Surrogate-model predictions

When P63/mmc Ti2GaC(0001) on P4/mmm CoPt(001) is calculated with estimated r2SCAN+rVV10, the separation work is 5.52 J/m².
We ran estimated r2SCAN+rVV10 on R-3c Ni3C(10-14) on P63/mmc Ti2GaN(0001) and found that its separation work is 5.39 J/m².
When zinc-blende AlSb(111)B covered by cubic AuZn(111) is calculated with estimated r2SCAN+rVV10 (remark: this method failed a lab check: work of separation), the separation work is 1.82 J/m².
We ran estimated r2SCAN+rVV10 on Pb(001) deposited on Y2Si2O7(110) (thortveitite structure) (remark: this method failed a lab check: a work of adhesion's change between two substrates) and found that its ideal work of separation (W_sep) is 0.46 J/m².
We ran estimated r2SCAN+rVV10 on orthorhombic YF3(010) covered by rhombohedral CuAlO2(01-12) and found that its separation work is 0.62 J/m².
When cubic InSb(111)A covered by hexagonal Ti2AlC(0001) is calculated with estimated r2SCAN+rVV10 (remark: this method failed a lab check: work of separation), the separation work is 2.95 J/m².
When fergusonite GdNbO4(010) covered by orthorhombic HfSi2(001) is calculated with estimated r2SCAN+rVV10 (remark: this method failed a lab check: work of separation), the separation work is 1.28 J/m².
When P21/m ZrTe3(001) on P-4m2 InGaAs2(001) [zincblende (100)] is calculated with estimated r2SCAN+rVV10 (remark: this method failed a lab check: work of separation), the separation work is 0.4 J/m².
We ran estimated r2SCAN+rVV10 on Tl(0001) deposited on SrHfO3(001) (orthorhombic perovskite structure) (remark: this method failed a lab check: a work of adhesion's change between two substrates) and found that its ideal work of separation (W_sep) is 0.62 J/m².
We ran estimated r2SCAN+rVV10 on P63/mmc C(0001) on C2/m Zn2V2O7(021) (remark: this method failed a lab check: work of separation) and found that its separation work is 0.23 J/m².
When Cmcm ScSi(001) on Pm-3n Mo3Ga(110) is calculated with estimated r2SCAN+rVV10, the separation work is 3.61 J/m².
We ran estimated r2SCAN+rVV10 on hexagonal Tc(10-10) covered by orthorhombic CoB(001) and found that its separation work is 5.05 J/m².